Estimated by a model fitted to DFT

{"formula": "monoclinic hafnium(IV) oxide", "sg": "P21/c", "case": "Sc–Be defect pair (Sc_Hf–Be_Hf)", "xc": "ML-predicted HSE06", "E_b for (Be_Hf–Sc_Hf)^{1-} formed from Be_Hf^{0} + Sc_Hf^{1-} (energy released on pairing) [eV]": 0.6}